Machine-learning estimates for possibly hypothetical materials (not calculations)

Task: estimate the ML-r²SCAN result for KLaO2 (R-3m).
Answer: εs 18.1

Q: What does ML-PBE0 give for monoclinic Lu2Zr2O7 (C2/m)?
A: The εs is 10.3.

Task: estimate the ML-r2SCAN+U and HSE06 result for monoclinic Ni2Si(P2O7)2 (C2/c).
Answer: εs 5.70

Q: What does ML-r2SCAN and r2SCAN+rVV10 give for monoclinic K2VSbS5 (P21/m)?
A: The εs is 10.1.

Q: What does ML-r²SCAN give for triclinic Ba8Pt8Te8SO47 (P1)?
A: The εs is 10.6.

Q: What does ML-r2SCAN+U and HSE06 give for triclinic MgMnTl4F16 (P-1)?
A: The εs is 8.3.

Task: estimate the ML-r²SCAN result for orthorhombic Y6US12 (Cmc21).
Answer: εs 16.7

Task: estimate the ML-r2SCAN, with PBEsol+U's ε∞ result for CdMnTe2 (I-42d).
Answer: εs 10.2

Task: estimate the ML-r²SCAN result for trigonal GdF3 (P3).
Answer: εs 13.0

Q: What does ML-r2SCANh give for orthorhombic BaCaV2O7 (Pnma)?
A: The εs is 11.0.

Task: estimate the ML-r²SCAN result for cubic Ag3Sn2Ge3P6 (I-43m).
Answer: εs 23.0

Task: estimate the ML-r²SCAN result for rhombohedral BaZrF6 (R-3).
Answer: εs 10.4

Q: What does ML-r2SCAN and r2SCAN+rVV10 give for CuMg2GaTe4 (I-42m)?
A: The εs is 9.5.

Q: What does ML-r2SCAN+U and HSE06 give for monoclinic YSb(PO4)2 (P21/m)?
A: The εs is 11.2.

Task: estimate the ML-r²SCAN result for monoclinic LaHo3Se6 (P21/m).
Answer: εs 16.4

Q: What does ML-HSE give for orthorhombic YHfNO6 (Pna21)?
A: The εs is 12.9.

Q: What does ML-r2SCAN and r2SCAN+rVV10 give for LiRhO4·3H2O (P63mc)?
A: The εs is 7.4.

Task: estimate the ML-HSEsol result for monoclinic ordered Mg0.5Cd0.5GeP2 (Pc).
Answer: εs 10.8

Q: What does ML-r²SCAN give for tetragonal K2ZnCl2F2 (I4/mmm)?
A: The εs is 6.9.

Task: estimate the ML-r2SCAN+rVV10, with PBEsol+U's ε∞ result for monoclinic La3Mn2SbSeS7 (Cm).
Answer: εs 28.7

Q: What does ML-r²SCAN give for BiGaTe2 (R3m)?
A: The εs is 68.

Q: What does ML-r2SCAN and r2SCAN+rVV10 give for Sr3CaS4 (Cmmm)?
A: The εs is 10.7.

Task: estimate the ML-r2SCAN and HSE06 result for triclinic SrBeCd2Cl2F16 (P1).
Answer: εs 6.04

Task: estimate the ML-r²SCAN result for LiCaCdAlS4 (Pc).
Answer: εs 8.0